Machine-learning estimates, not calculations

cobalt(10-10) [P6₃/mmc] on a zinc selenide (110) [F-43m] substrate; ML-estimated r2SCAN+rVV10 (remark: this method failed a lab check: work of separation); separation work 1.47 J/m²
R-3m TlBiS2(01-12) on P21/c Ba2Bi2O5(100); ML-estimated r2SCAN+rVV10; separation work 0.75 J/m²
titanium diantimonide (112) [I4/mcm] on a ScRh₃(111) [Pm-3m] substrate; ML-estimated r2SCAN+rVV10; separation work 3.25 J/m²
radium(110) [Im-3m] on a Ta₃B₂(110) [P4/mbm] substrate; ML-estimated r2SCAN+rVV10; separation work 2.01 J/m²